Neural-network predictions for materials that may not exist:

| Crystal | Symmetry | Method | Birefringence at 589 nm |
|---|---|---|---|
| K3Ca2PaS6 | C2/m | ML-r2SCAN+rVV10 shifted to the HSE06 gap | 0.077 |
| C10H8AgClO2 | C2/c | ML-r2SCAN+rVV10 shifted to the HSE06 gap | 0.32 |
| K3TlNp2Te6 | C2/m | ML-r2SCAN+rVV10 shifted to the HSE06 gap | 0.57 |
| LaUSe4 | P2/m | ML-r2SCAN+rVV10 shifted to the HSE06 gap | 0.65 |
| C6H6BrClKNO3S | P21/c | ML-r2SCAN shifted to the HSE06 gap + SOC | 0.210 |
| Ni3GeO5 | P42nm | ML-r2SCAN+U shifted to the HSE06 gap | 0.0200 |
| Na2BaTa2O7 | I4/mmm | ML-r2SCAN shifted to the HSE06 gap | 0.041 |
| C26H10F2N4O2 | P-1 | ML-r2SCAN+rVV10 shifted to the HSE06 gap | 1.63 |
| Rb2FeGeO4 | I-4 | ML-r2SCAN+U shifted to the HSE06 gap | 0.0136 |
| Ba2CeCu2S5 | C2/m | ML-r2SCAN shifted to the HSE06 gap | 0.61 |
| Ni2FeNb2O8 | C2/c | ML-r2SCAN+U shifted to the HSE06 gap | 0.102 |
| CaSi4As4 | P1 | ML-r2SCAN shifted to the HSE06 gap | 0.53 |
| Mg3VI8 | R-3m | ML-r2SCAN+U+rVV10 shifted to the HSE06 gap | 0.051 |
| Mg2Al5CrAsO12 | R3m | ML-r2SCAN+U shifted to the HSE06 gap | 0.038 |
| LiNpAgF6 | Cm | ML-r2SCAN+rVV10 shifted to the HSE06 gap | 0.046 |
| K3Na2I3Cl2 | I4/mmm | ML-r2SCAN shifted to the HSE06 gap + SOC | 0.0094 |
| Ba2InPTe5 | P-1 | ML-r2SCAN shifted to the HSE06 gap + SOC | 0.69 |
| LaZrSbO6 | P-31c | ML-r2SCAN shifted to the HSE06 gap | 0.071 |
| CaMg2O4 | I41/amd | ML-r2SCAN+U shifted to the HSE06 gap | 0.079 |
| CeSr2F7 | P41212 | ML-r2SCAN shifted to the HSE06 gap | 0.0072 |
| CrSb(SeO3)4 | P21/c | ML-r2SCAN+U shifted to the HSE06 gap | 0.068 |
| ZrF5 | P21/m | ML-r2SCAN shifted to the HSE06 gap | 0.43 |
| K3TiH7 | Fmm2 | ML-r2SCAN shifted to the HSE06 gap | 0.042 |
| C13H11F2S | P-1 | ML-r2SCAN+rVV10 shifted to the HSE06 gap | 0.55 |